Surrogate-model predictions for possibly hypothetical materials (not simulated directly):

Pnma YScO3(100) on F-43m GaAs(110)
functional: ML-r2SCAN+rVV10 with HSE06 band edges
ΔE$_{v}$ (YScO$_{3}$ relative to GaAs): -3.13 eV

RbTaO3 [Fd-3m]
functional: ML-r2SCAN
predicted VBM–CBM gap: 3.55 eV

interface of β-Al$_{0.25}$In$_{0.25}$Ga$_{1.5}$O$_{3}$ with β-AlIn$_{0.25}$Ga$_{0.75}$O$_{3}$ on β-Ga$_{2}$O$_{3}$(010)
functional: an ML model of a dielectric-dependent hybrid + SOC
remark: this method failed a lab check
ΔE$_{c}$ (β-AlIn$_{0.25}$Ga$_{0.75}$O$_{3}$ relative to β-Al$_{0.25}$In$_{0.25}$Ga$_{1.5}$O$_{3}$): 0.63 eV

rock salt-type ZrN(001) with an Ir(001) overlayer
functional: ML-r2SCAN+rVV10
remark: this method failed a lab check
ideal work of separation (W$_{sep}$): 4.26 J/m^2

SnSe(100) [Pnma]/trigonal SiO$_{2}$(10$\bar{1}$1) stack, fit 2
functional: ML-r2SCAN+rVV10
remark: this method failed a lab check
separation work: 1.21 J/m^2

Pt$_{2}$Ga$_{2}$O$_{7}$ [P2/m, monoclinic]
functional: ML-HSE06
predicted VBM–CBM gap: 2.74 eV

Ho$_{0.6}$Sc$_{0.4}$O$_{1.5}$/GaN insulator-semiconductor interface
functional: ML-r2SCAN with hybrid band edges
remark: a learned potential made the glass; this method failed a lab check; 4f levels left out
ΔE$_{c}$ (Ho$_{0.6}$Sc$_{0.4}$O$_{1.5}$ relative to GaN): 1.49 eV

SiO$_{2}$(100) [I$\bar{4}$2d]/hexagonal perovskite Ba$_{5}$Ta$_{4}$O$_{15}$(0001) heterojunction
functional: ML-r2SCAN+rVV10 with HSE06 band edges
ΔE$_{v}$ (SiO$_{2}$ relative to Ba$_{5}$Ta$_{4}$O$_{15}$): -4.94 eV

Ni4Al3Si [P-1], (10-1) surface
functional: ML-r2SCAN
work function: 4.48 eV

SrCdZnS$_{3}$ [Pna2$_{1}$, orthorhombic]
functional: ML-r2SCAN
predicted VBM–CBM gap: 2.50 eV

amorphous P7Sb7S86
functional: ML-r2SCAN+rVV10
remark: a learned potential made the glass
E-modulus: 11.5 GPa

Si-ended X1 oxyorthosilicate-type La$_{2}$SiO$_{5}$(010) with an Au(001) overlayer
functional: ML-r2SCAN+rVV10
remark: this method failed a lab check
ideal work of separation (W$_{sep}$): 0.72 J/m^2

Na$_{4}$Y$_{3}$NpS$_{8}$ [R$\bar{3}$m, rhombohedral], sulfur vacancy defect
functional: ML-DD-RSH-CAM
remark: further charges may be stable
(0/-1) defect level above the top of the valence band: 2.85 eV

SrIn$_{2}$ZrN$_{4}$ [P3$_{1}$21, trigonal]
functional: ML-r2SCAN
incompressibility: 114 GPa

rhombohedral LaAlO$_{3}$(01$\bar{1}$2) covered by bcc V(100)
functional: ML-r2SCAN+rVV10 with HSE06 band edges
remark: this method failed a lab check
n-type barrier height: 1.74 eV

Mg3TiAu4 [P4/mmm], Au and Mg on each other's sites, charge: 0
functional: ML-r2SCAN
site-exchange energy for two neighboring atoms: 0.68 eV